Estimates for ideal, clean interfaces

surrogate r2SCAN+rVV10 gives hexagonal Ru(10-11)/hexagonal BeO(0001)A (remark: this method failed a lab check: work of separation) a work of separation of 2.06 J/m².
surrogate r2SCAN+rVV10 gives Bi(0001) on TiN(110) (rock salt structure) (remark: this method has passed no lab check, and failed one on pairs that react) a work of separation of 1.02 J/m².
surrogate r2SCAN+rVV10 predicts that cubic HfMo2(100)/orthorhombic Y3Ge4(001) has a work of separation of 3.79 J/m².
surrogate r2SCAN+rVV10 predicts that cubic Mo(100)/rhombohedral RbSmS2(0001) (remark: this method failed a lab check: work of separation) has a work of separation of 0.34 J/m².
surrogate r2SCAN+rVV10 predicts that F-43m InSb(110) on Pnnm InS(100) has a work of separation of 0.33 J/m².
surrogate r2SCAN+rVV10 gives cubic LaMg3(111)/cubic Na2Te(111) (remark: this method failed a lab check: work of separation) a work of separation of 0.85 J/m².
surrogate r2SCAN+rVV10 predicts that Pd(111) on Sr-ended SrZrO3(010) (orthorhombic perovskite structure) (remark: this method failed a lab check: a work of adhesion's change between two substrates) has a work of separation of 1.21 J/m².
surrogate r2SCAN+rVV10 predicts that cubic AuZn(111)/tetragonal TaO2(100) has a work of separation of 0.95 J/m².
surrogate r2SCAN+rVV10 predicts that monoclinic Pd7Se2(001)/orthorhombic PdSi(011) has a work of separation of 2.9 J/m².
surrogate r2SCAN+rVV10 predicts that CuPd(110) on YTaO4(−111) (M′-fergusonite structure) (remark: this method failed a lab check: a work of adhesion's change between two substrates) has a work of separation of 0.96 J/m².
surrogate r2SCAN+rVV10 gives monoclinic Cu2SiSe3(010)/monoclinic In6S7(101) a work of separation of 0.44 J/m².
surrogate r2SCAN+rVV10 gives monoclinic MoO2(100)/tetragonal CaGeN2(100) (remark: this method failed a lab check: work of separation) a work of separation of 2.24 J/m².
surrogate r2SCAN+rVV10 predicts that tetragonal Nb4N5(001)/cubic Sc3InN(100) has a work of separation of 3.52 J/m².
surrogate r2SCAN+rVV10 predicts that orthorhombic YGe(111)/cubic OsSi(110) (remark: this method failed a lab check: work of separation) has a work of separation of 2.87 J/m².
surrogate r2SCAN+rVV10 gives cubic ZrMo2(110)/tetragonal NbIr(110) a work of separation of 5.06 J/m².
surrogate r2SCAN+rVV10 predicts that P-3m1 Ag2BaS2(0001) on Pnma BaCu2Se2(101) has a work of separation of 0.74 J/m².